Neural-network predictions for known or invented materials:

ML-r²SCAN run on RuGaSr2O6 (P21/c, monoclinic), calculated at 300 K finished: lattice thermal conductivity without isotope scattering = 4 W m⁻¹ K⁻¹
ML-r²SCAN+rVV10 run on TiDyRbS4 (P212121, orthorhombic), temperature: 300 finished: average lattice thermal conductivity κL at room temperature without isotope scattering (Boltzmann transport equation, r2SCAN) = 1.0 W m⁻¹ K⁻¹
ML-r²SCAN run on ZnMg2N2 (P3m1, trigonal), calculated at 300 K finished: lattice thermal conductivity without isotope scattering = 8 W m⁻¹ K⁻¹
ML-r²SCAN run on Ca2HfZrN4 (P2/m), at 300 K finished: lattice thermal conductivity without isotope scattering = 10 W m⁻¹ K⁻¹
ML-r²SCAN run on CdZn2Ge3As2P4 (Fdd2), at 300 K finished: lattice thermal conductivity without isotope scattering = 12 W m⁻¹ K⁻¹
ML-r²SCAN run on Sn8NiSr7O24 (Pm, monoclinic) finished: average lattice thermal conductivity κL at room temperature without isotope scattering (Boltzmann transport equation, r2SCAN) = 4 W m⁻¹ K⁻¹
ML-r²SCAN run on PtEr2PbO5 (Pnma, orthorhombic), temperature: 300 finished: average lattice thermal conductivity κL at room temperature without isotope scattering (Boltzmann transport equation, r2SCAN) = 2.1 W m⁻¹ K⁻¹
ML-r²SCAN+U run on PdCoBr6 (R-3, rhombohedral), calculated at 300 K finished: lattice thermal conductivity without isotope scattering = 2.2 W m⁻¹ K⁻¹
ML-r²SCAN run on Li3Rb3K3Cs3P4 (P4mm, tetragonal), calculated at 300 K finished: lattice thermal conductivity without isotope scattering = 0.6 W m⁻¹ K⁻¹
ML-r²SCAN run on Cu2AgPO4 (P2/c, monoclinic), calculated at 300 K finished: lattice thermal conductivity without isotope scattering = 1.3 W m⁻¹ K⁻¹
ML-r²SCAN run on Ni4BaO8 (P-3m1, trigonal), calculated at 300 K finished: lattice thermal conductivity without isotope scattering = 14 W m⁻¹ K⁻¹
ML-r²SCAN+rVV10 run on YAuCu2Te4 (P21/c, monoclinic), temperature: 300 finished: average lattice thermal conductivity κL at room temperature without isotope scattering (Boltzmann transport equation, r2SCAN) = 0.6 W m⁻¹ K⁻¹
ML-r²SCAN+rVV10 run on Al5CuTe8 (P-42m, tetragonal), temperature: 300 finished: average lattice thermal conductivity κL at room temperature without isotope scattering (Boltzmann transport equation, r2SCAN) = 6 W m⁻¹ K⁻¹
ML-r²SCAN+U run on YFeO3 (Pnma), at 300 K finished: lattice thermal conductivity without isotope scattering = 6 W m⁻¹ K⁻¹
ML-r²SCAN run on Be3MgAs6S13 (P-1, triclinic), temperature: 300 finished: average lattice thermal conductivity κL at room temperature without isotope scattering (Boltzmann transport equation, r2SCAN) = 1.8 W m⁻¹ K⁻¹
ML-r²SCAN+U run on Y11CuW12O48 (Cm), at 300 K finished: lattice thermal conductivity without isotope scattering = 4 W m⁻¹ K⁻¹
ML-r²SCAN run on RhAuSe2 (R-3m, rhombohedral), calculated at 300 K finished: lattice thermal conductivity without isotope scattering = 16 W m⁻¹ K⁻¹
ML-r²SCAN+U run on HgNi4K2F12 (P-1, triclinic), calculated at 300 K finished: lattice thermal conductivity without isotope scattering = 1.6 W m⁻¹ K⁻¹
ML-r²SCAN+rVV10 run on BaGeB2S6 (P1) finished: average lattice thermal conductivity κL at room temperature without isotope scattering (Boltzmann transport equation, r2SCAN) = 3.2 W m⁻¹ K⁻¹
ML-r²SCAN run on Tb2SnGeSe2O5 (P-1) finished: average lattice thermal conductivity κL at room temperature without isotope scattering (Boltzmann transport equation, r2SCAN) = 2.2 W m⁻¹ K⁻¹
ML-r²SCAN+U+rVV10 run on Mn4VP2O15 (Cm), at 300 K finished: lattice thermal conductivity without isotope scattering = 4 W m⁻¹ K⁻¹
ML-r²SCAN run on TlSn2F5 (P3), at 300 K finished: lattice thermal conductivity without isotope scattering = 0.6 W m⁻¹ K⁻¹
ML-r²SCAN+rVV10 run on MnH20C16N15O5 (Pnma, orthorhombic), calculated at 300 K finished: lattice thermal conductivity without isotope scattering = 1.3 W m⁻¹ K⁻¹
ML-r²SCAN+rVV10 run on AlBiAg2Te4 (P42/mcm, tetragonal) finished: average lattice thermal conductivity κL at room temperature without isotope scattering (Boltzmann transport equation, r2SCAN) = 0.6 W m⁻¹ K⁻¹